{"compound": "P63/mmc Zr3Al3C5(0001) on F-43m ZnS(110)", "method": "ML-r2SCAN+rVV10", "remark": "this method failed a lab check", "interfacial work of separation [J/m2]": 1.54}